Estimates, from a fitted model

Columns: ML-estimated thermal conductivity [W/(m K)]; ML-estimated Young modulus [GPa]; ML-estimated formation enthalpy [eV/at.]
CrSnTe3: 1.20 41.0 -0.31
Mg1 Pt2 Ti1: 25.7 164 -0.81
O4 Rb4 Ta1: 0.98 34.1 -2.25
Si0.03As0.97S2: 2.43 25.8 -0.13
potassium calcium fluoride: 4.44 70 -3.74
Ag12 Er4 S21 Te3: 0.422 47.3 -0.64
Bi1 F1 S1: 1.26 55 -1.30
Zn₀.₈Mg₀.₂Se (P6₃mc): 4.08 66 -1.00
Bi1 Rb1 Te2: 0.68 38.9 -0.61
Ag2 Bi1 S4 Tm1: 0.462 57 -0.86
Zn0.89Mg0.11S: 6.3 81 -1.12
TlB3Sb4: 12.1 119 0.22
H4 Hf1 O8 Sr4: 1.88 85 -2.60
Hg₀.₉Zn₀.₁S: 0.76 42.0 -0.32
Pd1 Sb1 Ti1: 3.09 108 -0.64